LaRh (Cmcm, orthorhombic) | ML-DFT-r2SCAN | average volume per atom 23.7 Å^3/atom
SrCuPtGe₂ (P4/nmm, tetragonal) | ML-DFT-r2SCAN | ρ_0 × λ 13.3 ×10⁻¹⁶ Ω m²
BaAu₂SiSeS₃ (P1, triclinic) | ML-r2SCAN+rVV10 and r2SCAN | integrated intensity of the strongest infrared absorption band 506 km/mol
La₂SeIr₄Sn₃ (P4̄m2, tetragonal) | ML-DFT-r2SCAN (remark: probably metallic, and in good metals electrons carry most of the heat) | minimal lattice thermal conductivity (k_min) 0.561 W m-1 K-1
Lu₂FeSe₄ (Fd3̄m, cubic) | ML-DFT-r2SCAN | θ_D 217 K
beta-strontium aluminate (P6₃, hexagonal) | ML-DFT-r2SCAN | maximum e_31,f of a clamped film 0.189 C/m2
LaRhPd₃ (Cmmm, orthorhombic) | ML-DFT-r2SCAN | bandwidth of hyperbolic dispersion 0.000 eV
NpBi (neptunium bismuthide) (Fm3̄m, cubic) | ML-r2SCAN+rVV10 | cohesive energy of the solid 4.31 eV per atom
Sc₆Fe₂Tl (Immm, orthorhombic) | ML-DFT-r2SCAN | magnitude of the spin polarisation of the Fermi-level density of states 11.7 %
Ba₂PtAu (Amm2, orthorhombic) | ML-DFT-r2SCAN | Im ε_inter at ħω = 0.75 eV 5.8
LiSrP (Pnma, orthorhombic) | ML-r2SCAN+rVV10 shifted to the HSE06 gap | refractive index along the c axis at 589 nm 3.07
TlUI₄Br₂ (C2/m, monoclinic) | ML-r2SCAN+rVV10 | estimated smallest valence-to-conduction band separation at the same k-point 1.01 eV
ScNi₂Al₂ (Pmmn, orthorhombic) | ML-DFT-r2SCAN | electronic density of states at the Fermi level N(E_F) 0.521 per eV per atom
MnV₂F₁₂ (R3̄, rhombohedral) | ML-r2SCAN+U shifted to the HSE06 gap | theoretical maximum power conversion efficiency of a 0.5 μm thick solar cell from direct absorption 10.0 %
Ni2Rh3 (C2/m) | ML-DFT-r2SCAN | energetic preference for ferromagnetism over the lowest-lying alternative ordering 29 meV per magnetic atom
HfCuSn (P6₃mc, hexagonal) | ML-DFT-r2SCAN | vibrational free energy at 100 K 18.8 meV per atom